Predictions of a model fitted to DFT for known or invented materials (not calculations).

Calculations on monolayer WSi<sub>2</sub>N<sub>4</sub> in contact with IrO<sub>2</sub>(110) with ML-r2SCAN+rVV10 with HSE06 band edges (remark: this method failed a lab check) yield a barrier height Φ<sub>Bn</sub> of 2.16 eV.
Calculations on substitutional N on the C site (N<sub>C</sub>) in SiC (P3m1, trigonal) with ML-HSE (remark: further charges may be stable) yield a trap level E<sub>t</sub> − E<sub>v</sub> (0/+) of 2.73 eV.
Calculations on Mn4Pd2S7O (C2/m) with ML-HSE yield an estimated VBM–CBM gap of 0.00 eV.
With ML-r2SCAN+rVV10 with HSE06 band edges, we obtain for Cmm2 V2MoO8(010) on Fd-3m Si(100), fit 3 a valence-band edge of V<sub>2</sub>MoO<sub>8</sub> above that of Si of -1.35 eV.